{"compound": "YInV2O8", "space_group": "No. 119", "method": "ML-r2SCAN meta-GGA", "static dielectric constant": 15}
{"compound": "La2Ni4SnP3", "space_group": "No. 115", "method": "ML-r2SCAN meta-GGA", "ΔE_f [eV/atom]": -0.9}
{"compound": "Nb2Co2InSb", "space_group": "No. 115", "method": "ML-r2SCAN+rVV10", "remark": "without LO-TO splitting", "ω_max(Γ) [1/cm]": 274}
{"compound": "LuSc16In15O48", "space_group": "No. 146", "system": "at 300 K", "method": "ML-r2SCAN meta-GGA", "lattice thermal conductivity without isotope scattering [W/mK]": 8}
{"compound": "RbLaO2(10-11) surface", "space_group": "No. 166", "method": "ML-RPBE", "ΔE_H (RPBE) [eV]": 0.3}
{"compound": "Mg2TiS4(1 0 0) surface", "space_group": "No. 227", "system": "from the bulk band edges", "method": "ML-HSE06 hybrid DFT", "ionization energy [eV]": 7.3}
{"compound": "Rb2KInBr4", "space_group": "No. 6", "method": "ML-r2SCAN+rVV10", "CBM effective mass [m0]": 0.8}
{"compound": "TiAg2Al5(0 0 1) surface", "space_group": "No. 129", "method": "ML-r2SCAN meta-GGA", "r²SCAN adsorption energy of F [eV]": -0.7}
{"compound": "amorphous B0.6Si0.23Ta0.17OxNy (N/(N+O) = 0.43)", "method": "ML-r2SCAN meta-GGA", "remark": "a learned potential made the glass", "DC dielectric constant": 6.9}
{"compound": "K2Cu3(SO3)4", "space_group": "Pnnm", "system": "(110) surface, from the bulk band edges", "method": "ML-r2SCAN meta-GGA", "ionization energy [eV]": 5.6}
{"compound": "aluminium antimonide (AlSb)", "space_group": "No. 216", "system": "aluminum-site gallium (Ga(Al))", "method": "ML-r2SCAN+rVV10 with HSE06 band edges", "remark": "further charges may be stable", "charge-state transition level (0/+1) referenced to the VBM [eV]": 0.0}
{"compound": "NaMn(SCRb)3·3H2O", "space_group": "No. 147", "method": "ML-HSE06 hybrid DFT", "electronic contribution to the dielectric constant": 2.7}
{"compound": "Hg2Cd", "space_group": "No. 160", "method": "ML-r2SCAN meta-GGA", "unscreened plasma frequency [eV]": 6.8}
{"compound": "Ni2GaGe2", "space_group": "No. 60", "method": "ML-r2SCAN meta-GGA", "unscreened plasma frequency [eV]": 4.5}
{"compound": "amorphous Sn62W20In11Al7 oxide", "method": "ML-r2SCAN+rVV10", "remark": "a learned potential made the glass", "mass density ρ_m [g/cm³]": 6.5}
{"compound": "ordered Na0.5Li0.5VMoO6", "space_group": "No. 146", "method": "ML-r2SCAN+rVV10", "ΔE_f [eV/atom]": -2.3}
{"compound": "amorphous Si0.76Ta0.24OxNy (N/(N+O) = 0.34)", "method": "ML-r2SCAN meta-GGA", "remark": "a learned potential made the glass", "estimated band gap (tail states included) [eV]": 2.4}
{"compound": "CuAu(101) on a B-type pentoxide-structured Nb2O5(100) substrate", "method": "ML-r2SCAN+rVV10", "remark": "this method failed a lab check", "ideal work of separation [J/m²]": 0.8}
{"compound": "junction between InP and Hg0.5Mg0.5Se (substrate: InP(110))", "method": "ML-HSE06+SOC", "remark": "this method failed a lab check", "conduction band offset of Hg0.5Mg0.5Se with respect to InP [eV]": -0.3}
{"compound": "film of crystalline HfYC2 on a-Al2O3", "method": "ML-r2SCAN meta-GGA", "remark": "a learned potential made the glass; this method failed a lab check", "effective work function [eV]": 3.6}
{"compound": "CoZn2O3", "space_group": "No. 9", "method": "ML-r2SCAN meta-GGA", "static dielectric constant": 9}
{"compound": "Ga5Si", "space_group": "P4/mmm", "method": "ML-r2SCAN meta-GGA", "ΔE_f [eV/atom]": 0.2}
{"compound": "junction between InAs0.875P0.125 and In0.5Ga0.5As0.875P0.125 (substrate: GaSb(001))", "method": "ML-HSE06+SOC", "remark": "this method failed a lab check", "valence band offset of InAs0.875P0.125 with respect to In0.5Ga0.5As0.875P0.125 [eV]": -0.2}
{"compound": "cubic HfO2(111)/YOF(0001) interface", "method": "ML-r2SCAN+rVV10", "remark": "this method failed a lab check", "ideal work of separation [J/m²]": 1.5}